Estimated by a model fitted to DFT

Q: What does estimated r2SCAN+rVV10 give for a LuRh2(110) [Fd-3m]/TbTe(100) [Fm-3m] junction?
A: The work of separation per unit area is 2.19 J m⁻².